Rough figures, taken from calculations and perturbed at random.

For a system consisting of LaOCl(001) on top of AlGaAs2(001) [zincblende (100)], the approximate r2SCAN+rVV10 with HSE06 band edges conduction band lineup (LaOCl measured from AlGaAs2) is 0.8 eV.
Approximate r2SCAN+rVV10 with HSE06 band edges predicts the conduction band lineup (Ba2NF measured from HfO2) for Ba2NF(01-12) on top of cubic HfO2(111) to be 0.6 eV.
We report the approximate r2SCAN+rVV10 with HSE06 band edges conduction band lineup (LaNbO4 measured from Si3Ge) for LaNbO4(010) on top of Si3Ge(112) [diamond structure (110)] as 0.2 eV.
Approximate r2SCAN+rVV10 with HSE06 band edges | ZnAl2O4(110) on top of AgI(110) | conduction band lineup (ZnAl2O4 measured from AgI) | 1.5 eV
Evaluating the conduction band lineup (CaBr2 measured from Cu2CdSiS4) for CaBr2(110) on top of Cu2CdSiS4(110) with approximate r2SCAN+rVV10 with HSE06 band edges gives 1.5 eV.
At the approximate r2SCAN+rVV10 with HSE06 band edges level, the conduction band lineup (Pb2ZrTiO6 measured from BaTiO3) for Pb2ZrTiO6(100) [perovskite (110)] on top of rhombohedral BaTiO3(11-20) is about 0.7 eV.
For the conduction band lineup (CaF2 measured from Sb2S3) of CaF2(110) on top of Sb2S3(100), approximate r2SCAN+rVV10 with HSE06 band edges yields about 4.20 eV.
Note that the approximate r2SCAN+rVV10 with HSE06 band edges conduction band lineup (GeSb2Te4 measured from WSe2) for GeSb2Te4(0001) on top of WSe2(0001) is -0.5 eV.
Density functional theory with approximate r2SCAN+rVV10 with HSE06 band edges puts the conduction band lineup (CaCd2As2 measured from PrNbO4) for P-3m1 CaCd2As2(0001) on C2/c PrNbO4(010) (remark: 4f levels left out) at 0.22 eV.
For wurtzite CuI(11-20) on top of ZnSiO3(110), the conduction band lineup (CuI measured from ZnSiO3) at the approximate r2SCAN+rVV10 with HSE06 band edges level of theory is about 0.47 eV.
Next is SnO2(100) on top of InGaP2(100) [zincblende (110)], where approximate r2SCAN+rVV10 with HSE06 band edges puts the conduction band lineup (SnO2 measured from InGaP2) at about -2.12 eV.
According to approximate r2SCAN+rVV10 with HSE06 band edges, the conduction band lineup (ZnSiO3 measured from MgF2) for ZnSiO3(100) on top of MgF2(101) equals about -2.40 eV.
Density functional theory with approximate r2SCAN+rVV10 with HSE06 band edges puts the conduction band lineup (RbDyS2 measured from Cu2HgSiTe4) for RbDyS2(10-14) on top of Cu2HgSiTe4(110) (remark: 4f levels left out) at 1.8 eV.
At the approximate r2SCAN+rVV10 with HSE06 band edges level, the conduction band lineup (GeO2 measured from KNdTe2) for tetragonal GeO2(100) on top of KNdTe2(10-11) (remark: 4f levels left out) is -1.30 eV.
The conduction band lineup (InNbO4 measured from NaHF2) obtained with approximate r2SCAN+rVV10 with HSE06 band edges for InNbO4(010) on top of NaHF2(01-12) is about -2.47 eV.
If approximate r2SCAN+rVV10 with HSE06 band edges is used for TiO2(101) (P4_2/mnm) on top of InGaZnO4(11-20), the resulting conduction band lineup (TiO2 measured from InGaZnO4) is 0.9 eV.
For the conduction band lineup (MoS2 measured from SiC) for R3m MoS2(0001) on F-43m SiC(111)B, the approximate r2SCAN+rVV10 with HSE06 band edges value is -1.29 eV.
For reference, the approximate r2SCAN+rVV10 with HSE06 band edges conduction band lineup (LiI measured from Pb3O4) for Fm-3m LiI(110) on Pbam Pb3O4(100) is about 3.69 eV.
